1. Sr4MnTiO8 (Cmmm), (010) facet, from the bulk band edges: ML-r²SCAN+U ionisation energy 3.88 eV
2. Rb2CaAs2S6·8H2O (C2/c), (10-1) facet, from the bulk band edges: ML-r²SCAN+rVV10 ionisation energy 5.63 eV
3. Sr2RuNpO6 (Fm-3m), (110) facet, from the bulk band edges: ML-hybrid DFT (HSE06) ionisation energy 4.95 eV
4. LiNO3·3H2O (Cmcm), (110) surface, from the bulk band edges: ML-hybrid DFT (HSE06) ionisation energy 7.97 eV
5. antimony(V) selenide (C2/m), (001) facet, from the bulk band edges: ML-hybrid DFT (HSE06) ionisation energy 5.35 eV
6. LaBiO2Br2 (P4mm), (110) surface, from the bulk band edges: ML-hybrid DFT (HSE06) ionisation energy 6.99 eV
7. Pm2Ti2O7 (P21), (001) facet, from the bulk band edges: ML-DFT (r2SCAN) (remark: 4f levels left out) ionisation energy 6.76 eV
8. strontium cyanamide (Pnma), (011) facet, from the bulk band edges: ML-hybrid DFT (HSE06) ionisation energy 5.26 eV